Surrogate-model predictions

Task: estimate the surrogate r2SCAN result for migration of the Ta interstitial in diamond-cubic germanium (space group Fd-3m) (1+ charge state).
Answer: migration barrier 1.72 eV

Q: What does surrogate HSE06 give for Ga incorporated on the Si sublattice neighboring vanadium incorporated on the Si sublattice in 4H-carborundum (remark: shallow levels aren't counted)?
A: The (0/-1) CTL above the VBM is 1.57 eV.